ML-r2SCAN+rVV10 gives KYbS2 [R-3m] an enthalpy of formation of -1.96 eV atom⁻¹.
ML-r2SCAN+rVV10 predicts that amorphous Al-Si-Y-O (cation ratio Al:Si:Y = 50:25:25) (remark: a learned potential made the glass) has a tensile modulus of 111 GPa.
ML-DFT (r2SCAN) predicts that amorphous Zr81B9Co10 (remark: a learned potential made the glass; the modulus is about 15% above a fully relaxed glass's) has a tensile modulus of 73 GPa.
ML-DFT (r2SCAN) gives monoclinic Cr3Lu2O12 [C2/c] a clamped-ion dielectric permittivity ε(∞) of 4.22.
ML-hybrid DFT (HSE06) predicts that the (100) surface of Ba2TeO5 [C2/c] (from the bulk band edges) has an IP of 4.99 eV.
ML-DFT (r2SCAN) predicts that amorphous Fe38B33Ta29 (remark: a learned potential made the glass) has a mass density of 11.24 g/cm^3.
ML-DFT (r2SCAN) gives the point defect Vac_Pt^0 in hexagonal Ni2PtV [P63cm] (μ_Pt at the Pt-rich limit) an E_form of 2.69 eV.
ML-hybrid DFT (HSE06) gives tetragonal AuLa2NRu [P4/mmm] a predicted electronic band gap of 0.00 eV.